Properties predicted by machine learning for known or invented materials:

formula  symmetry  system  method  VBM depth below vacuum [eV]
(2-1-11)-oriented MgAl2Si2O8 surface  P-3, No. 147  from the bulk band edges  ML-r²SCAN  8.51
SrLaInS4  P21/m  (10-2) surface, from the bulk band edges  ML-r2SCAN+rVV10  5.07
(110)-oriented HgBi3S5 surface  C2/m, No. 12  from the bulk band edges  ML-r²SCAN  5.03
(130)-oriented Zn3TeSe2 surface  Cc, No. 9  from the bulk band edges  ML-r2SCAN+rVV10  5.67